crystal	symmetry	theory	density of states effective mass of holes [m0]
triclinic C6H13La3O11P2Sn2	P-1	ML-r²SCAN+rVV10	7.1
orthorhombic MgGa2TiO6	Imma	ML-r2SCAN	4.1